Calculated results with some random noise added

According to approximate HSE06, F on O's site next to a vacancy of Hf in monoclinic HfO2 (remark: the host may rearrange around F_O–v_Hf(0); the host may rearrange around F_O–v_Hf(-1)) has a transition level above valence band (0/-1) of 1.8 eV.

At the approximate HSE06 level, the first-neighbour pair formed by N occupying one O site and substitutional N on the O site in theta-Al2O3 shows a E(+2/0) − E_VBM of 1.5 eV.

According to approximate HSE06, F at a site normally held by O in the first coordination shell of F at a site normally held by O in HfSiO4 (I41/amd) (remark: the host may rearrange around F_O–F_O(-2); some electrons of F_O–F_O(-4) may be the host's own) has a -2/-4 level relative to the VBM of 6.76 eV.

At the approximate HSE06 level, the first-neighbour pair formed by a vacancy on the O sublattice and the Sr_Hf substitutional defect in HfZrO4 (Pc) (an ordered alloy) shows a -1/-2 thermodynamic level (from VBM) of 4.61 eV.

According to approximate HSE06 hybrid DFT, substitutional vanadium on the Si site paired with a missing Si atom in 4H-SiC (remark: vanadium_Si–v_Si can rearrange into a lower defect) has a (−/2−) level relative to the valence band maximum of 2.17 eV.